In place of calculations or measurements, all entries below give a machine-learned model's estimate of what the named method would yield. Some random noise has been added.

With exchange and correlation described by ML-r²SCAN, the interfacial dopant segregation energy for the Mg_Si substitutional defect at the interface of ZrGe on Si(100) (remark: an idealized interface) is -3.0 eV.
Method: ML-r²SCAN; property: interface segregation energy; structure: substitutional Bi at the Pb (fcc)/Si(110) interface (remark: an idealized interface); value: -2.1 eV.
With exchange and correlation described by ML-r²SCAN, the energy of segregation (dopant at the optimal interface site minus dopant in the semiconductor) for substitutional Ga sitting between the a-Dy0.6Hf0.4O1.7 film and the SiGe3(001) surface (remark: an idealized interface; a learned potential made the glass) is about -0.2 eV.
If you need the interfacial dopant segregation energy for the GdSi2 (ThSi2 type)/Si(100) interface with the As_Si substitutional defect (remark: an idealized interface), ML-r²SCAN gives -1.5 eV.
For the segregation energy per dopant atom of the Al-on-Si substitution at the interface of Si(111) with an overlayer of Pd (remark: an idealized interface), ML-r²SCAN yields about -1.3 eV.
In this work, the segregation energy (best interface site versus semiconductor bulk, negative values favour pile-up) for an interface between ScGe and Si(100) containing the Cl_i defect (remark: an idealized interface) at the ML-r²SCAN level is -4.04 eV.
For reference, the ML-r²SCAN bulk-to-interface segregation energy for an interstitial Pt atom at the Si(111) face beneath a layer of ZrGe (remark: an idealized interface) is -2.3 eV.
Estimated segregation energy (final minus initial energy as the dopant leaves the semiconductor interior for the best interface site) for an interstitial O atom at the buried interface of Hf2Au-covered Si(110) (remark: an idealized interface) (ML-r²SCAN): about -0.4 eV.
Going by ML-r²SCAN, the dopant segregation energy (best interface site relative to the semiconductor interior, negative if the interface is preferred) for Pd at an interstitial site at the interface of Si(111) with an overlayer of NbAl3 (remark: an idealized interface) should be about -1.7 eV.
